# Neural-network predictions for possibly hypothetical materials

ML-DFT (r2SCAN) run on Cr₁₆MoNSi₃₁Sn₁₅(1 0 -2) surface in P1 finished: surface energy = 1.12 J/m2
ML-DFT (r2SCAN) run on Co₂Ti₃V(1 1 1) surface in Fd-3m finished: surface energy = 2.34 J/m2
ML-r2SCAN+rVV10 run on Bi4Te5S in Cm, (40-1) surface finished: surface energy = 0.38 J/m2
ML-DFT (r2SCAN) run on AlGeTi(1 1 1) surface in Cmcm finished: surface energy = 1.35 J/m2
ML-DFT (r2SCAN) run on Ba₃Mg₄Si₂(2 0 1) surface in Cmmm finished: surface energy = 0.55 J/m2
ML-r2SCAN+U run on ordered Sr₀.₅Ca₀.₅Sn₀.₅Si₀.₅O₂I(2 -1 1) surface in P-1 finished: surface energy = 0.34 J/m2
ML-r2SCAN+rVV10 run on RaAl2Se4 in I422, (112) surface finished: surface energy = 0.51 J/m2
ML-r2SCAN+rVV10 run on KHfCu2F10 in C2, (001) surface finished: surface energy = 0.43 J/m2
ML-r2SCAN+rVV10 run on BrF₃RbSb(0 2 -1) surface in P-1 finished: surface energy = 0.24 J/m2
ML-DFT (r2SCAN) run on Ga₂N₃Tl(1 0 0) surface in Cmc2₁ finished: surface energy = 1.44 J/m2
ML-DFT (r2SCAN) run on Ca₄O₁₂SeTe₃(4 0 1) surface in C2/c finished: surface energy = 0.45 J/m2
ML-DFT (r2SCAN) run on CMn₃Ta₉(0 2 -1) surface in P1 finished: surface energy = 2.79 J/m2